Machine-learning estimates, not calculations

Pnma Pd3B(110) on R-3m HgIn(01-12) by estimated r²SCAN+rVV10 => work of separation 2.2 J/m2
Pnma PtSi(011) on top of R-3m KNdS2(0001) by estimated r²SCAN+rVV10 (remark: this method failed a lab check: work of separation) => work of separation 0.4 J/m2
P63mc CdSe(10-10) on top of R-3m KLaTe2(10-11) by estimated r²SCAN+rVV10 => work of separation 0.4 J/m2
P4/mmm MnAl(001) on top of Fm-3m TiN(100) by estimated r²SCAN+rVV10 => work of separation 2.2 J/m2
P42/mnm MoO2(100) on top of I4/mcm Mo5Ge3(110) by estimated r²SCAN+rVV10 => work of separation 2.5 J/m2
I41/amd Sn(101) on top of I-42m Cu2CdSnS4(103) by estimated r²SCAN+rVV10 (remark: this method failed a lab check: work of separation) => work of separation 0.9 J/m2
P63/mmc Tc(10-11) on top of P6/mmm AlB2(0001) by estimated r²SCAN+rVV10 => work of separation 4.9 J/m2
I41md NbAs(001) on top of R-3m BaNiF6(10-10) by estimated r²SCAN+rVV10 (remark: this method failed a lab check: work of separation) => work of separation 3.2 J/m2
P6/mmm AlB2(10-12) on top of Pnnm OsAs2(101) by estimated r²SCAN+rVV10 (remark: this method failed a lab check: work of separation) => work of separation 2.5 J/m2
Fd-3m Ca2Nb2O7(110) on top of P2/c ScTaO4(110) by estimated r²SCAN+rVV10 => work of separation 1.1 J/m2
Fm-3m NaH(100) on top of I41/a AgTcO4(001) by estimated r²SCAN+rVV10 => work of separation 0.5 J/m2
Im-3m V(100) on top of I4/mmm Na4OI2(001) by estimated r²SCAN+rVV10 (remark: this method failed a lab check: work of separation) => work of separation 0.4 J/m2